Estimates, from a fitted model

Table. ML-estimated static dielectric constant.
Ca2Mn(OH)6: 13
MgNd$_2$SiSe$_6$: 16
NaGaH$_8$C$_3$: 4.8
Ca$_5$Nb$_3$TaO$_{15}$: 36
CuRbF$_3$: 7.0
PbTi$_{0.54}$Zr$_{0.46}$O$_3$: 330
YErO$_3$: 16
TiEuPO$_6$: 18